At the ML-r2SCAN level, AuF₁₂FePbYb (space group P1̄, No. 2) (absolute temperature 300 K) shows a median speed (heat carriers) of 1.78 km/s.
According to ML-r2SCAN, O₆RuSr₂Tb (space group Fm3̄m, No. 225) (absolute temperature 300 K) has a median speed (heat carriers) of 2.75 km/s.
At the ML-r²SCAN+rVV10 level, K₂Mg₁₂Se₁₆Zn₃ (space group Cmc2₁, No. 36) (absolute temperature 300 K) shows a median speed (heat carriers) of 1.58 km/s.
According to ML-r2SCAN, O₅S₂Sm₂Ti₂ (space group I4/mmm, No. 139) (absolute temperature 300 K) has a median speed (heat carriers) of 3.09 km/s.